Estimates, from a fitted model

ML-estimated Young's modulus [GPa]
Zr4Ni2Pb5: 128
F-43m YbZnAg4: 74
MgZr2O5 (Cmcm, #63): 206
Ta0.65V0.35C: 504
Ta0.09V0.91C: 462
Gd0.75Ce0.25: 48.9
La4SCl7: 45.7
Mg3Al4Rh: 119